Estimates, from a fitted model

Columns: ML-estimated band gap [electron volts]; ML-estimated bulk modulus B [GPa]; ML-estimated thermal conductivity [W/(m K)]; ML-estimated formation energy [eV/atom]
P$_{0.04}$As$_{0.96}$I$_3$: 2.39 9.0 0.61 -0.13
ordered CaSe$_{0.5}$S$_{0.5}$: 4.13 56 8.9 -2.4
samarium titanium zinc oxide (Sm$_2$TiZnO$_6$): 3.48 162 2.34 -3.3
Ba$_4$Sb$_3$S$_8$Br: 2.07 31.3 0.70 -1.4
manganese iron vanadium oxide (Mn$_2$Fe$_{0.12}$V$_{1.88}$O$_7$) (space group #12): 1.79 99 2.97 -2.3
thallium cesium lead iodide (Tl$_{0.94}$Cs$_{0.06}$PbI$_3$): 2.21 14.8 0.259 -0.66
Mg0.1Ba0.9B6: 2.35 148 21.7 -0.45
Ca4.7Mg0.3Sn2As6: 0.74 51 1.32 -0.9
GaH12N3O15: 4.65 18.0 1.37 -0.77
thallium bismuth oxide (TlBiO$_3$): 1.95 92 1.18 -1.0
MgSc$_2$Te$_4$: 1.22 44.4 1.95 -1.3
silicon sesquioxide: 5.61 38.1 14.1 -2.7
AgBiGe$_{0.5}$As$_{1.5}$S$_6$: 1.50 37.0 0.55 -0.24
Rb$_2$TeBr$_{1.15}$Cl$_{4.85}$: 2.37 15.5 0.500 -1.4
europium copper molybdenum oxide (EuCuMoO$_5$): 2.24 81 2.58 -2.3
zinc mercury selenide (Zn$_{0.41}$Hg$_{0.59}$Se): 0.68 56 0.92 -0.47